Calculated results with some random noise added

formula  symmetry  case  theory  remark  result
o-HfO2  Pca2_1, #29  V_O-Mg_Hf complex  approximate HSE06  the host may rearrange around Mg_Hf–v_O(+2); the host may rearrange around Mg_Hf(0)  association energy (energy cost of separating the pair) for (Mg_Hf–V_O)^{••} formed from Mg_Hf^{×} + V_O^{••} 1.45 eV
alpha-quartz SiO2  P3_221, #154  Mg_Si-C_Si complex  approximate HSE06  C_Si–Mg_Si can rearrange into a lower defect; the host may rearrange around Mg_Si(0)  association energy (energy cost of separating the pair) for (C_Si–Mg_Si)^{×} formed from C_Si^{×} + Mg_Si^{×} 1.75 eV